Predictions of a model fitted to DFT for real and hypothetical materials (not first-principles results)

Q: What does ML-r2SCAN+rVV10 give for triclinic C18H12As2O4Zn (No. 2)?
A: The hole effective mass mh* is 9.3 m_e.

Task: estimate the ML-r²SCAN result for Mg3Ta2Mo2Si2N10 (P-3m1).
Answer: estimated bandgap energy 0.00 eV

Q: What does ML-r2SCAN with HSE06's shift give for amorphous Ta2O5-SiO2-HfO2 (molar ratio 49.3:43.3:7.5) (remark: a learned potential made the glass; this method failed a lab check)?
A: The estimated Tauc gap is 4.89 eV.

Task: estimate the ML-r2SCAN+rVV10 with HSE06 band edges result for a film of tetragonal BaTiO3(100) on AlInN2(010) [wurtzite (10-10)].
Answer: valence-band offset (BaTiO3 minus AlInN2) -0.90 eV

Q: What does ML-r²SCAN give for MgTi2Zn3Si2N8 (R3)?
A: The εs is 11.5.

Q: What does ML-r2SCAN+rVV10 with HSE06 band edges give for an Au(111) contact on HoAuSn(100) (remark: this method failed a lab check; 4f levels left out)?
A: The Schottky barrier to the conduction band is 0.11 eV.

Q: What does ML-RPBE give for the (112) face of orthorhombic YAuZn2Al (No. 44)?
A: The E_ads(H) from RPBE is -0.20 eV.

Q: What does ML-r²SCAN give for monoclinic LiGeNbO5 (No. 15)?
A: The electron effective mass m* is 1.13 m_e.

Task: estimate the ML-HSE result for CuAuSiSe3 (Cc).
Answer: estimated bandgap energy 1.88 eV

Task: estimate the ML-HSE result for amorphous Sc2O3-SiO2-TiO2 (molar ratio 39.9:51.7:8.4) (remark: a learned potential made the glass).
Answer: estimated energy gap including band tails 4.95 eV

Task: estimate the ML-r²SCAN result for tetragonal La2RhSn8 (No. 123).
Answer: incompressibility 66 GPa

Task: estimate the ML-r2SCAN+rVV10 result for triclinic NaTaWN4 (No. 2).
Answer: electron effective mass m* 1.12 m_e

Task: estimate the ML-r2SCAN+rVV10 result for orthorhombic CuInTiSe3 (No. 63).
Answer: estimated bandgap energy 0.00 eV

Q: What does ML-r2SCAN+rVV10 give for V(110) on NbC(110) (rock salt structure) (remark: this method failed a lab check)?
A: The separation work is 5.51 J/m^2.

Q: What does ML-r2SCAN with HSE06 band edges give for Ag incorporated on the Pb sublattice (Ag_Pb) in tetragonal PbLa2ZnS5 (No. 140) (under the most favorable growth conditions for the defect) (remark: further charges may be stable)?
A: The formation energy ΔEf with the Fermi level at the center of the bandgap is 0.30 eV.

Task: estimate the ML-r2SCAN+rVV10 result for CaS(100) deposited on Cu(111) (remark: this method failed a lab check).
Answer: ideal work of separation (W_sep) 1.11 J/m^2

Task: estimate the ML-r2SCAN+rVV10 result for monoclinic RbCaZnF5 (No. 15).
Answer: hole effective mass mh* 6.4 m_e

Q: What does ML-r2SCAN+U give for rhombohedral Cs2Mo4O13 (dicesium tetramolybdate) (No. 146)?
A: The enthalpy of formation is -2.04 eV per atom.

Task: estimate the ML-r2SCAN+rVV10 result for Na3Li4GaTe3S2 (Pnma).
Answer: isotropic average of the lattice thermal conductivity tensor at 300 K without isotopic disorder (phonon Boltzmann equation, r2SCAN meta-GGA) 0.96 W m-1 K-1

Q: What does ML-r²SCAN give for tetragonal Ir4OsGa5 (No. 123)?
A: The incompressibility is 250 GPa.

Q: What does an ML model of a dielectric-dependent hybrid with spin–orbit coupling give for K0.5Na0.5Nb0.5Sb0.5O3/AgNb0.25Sb0.75O3 on CaHf0.75Ge0.25O3(001) (remark: this method failed a lab check)?
A: The conduction-band offset (AgNb0.25Sb0.75O3 minus K0.5Na0.5Nb0.5Sb0.5O3) is -1.66 eV.

Task: estimate the ML-r2SCAN+rVV10 result for monoclinic Ba3B2Se6 (No. 12).
Answer: hole effective mass mh* 0.80 m_e

Task: estimate the ML-r²SCAN result for a film of VP on 3C-SiC(110).
Answer: interfacial energy 2.68 J/m^2

Q: What does ML-r²SCAN give for rhombohedral Y3Ir7Zn2 (No. 166)?
A: The shear modulus μ is 75 GPa.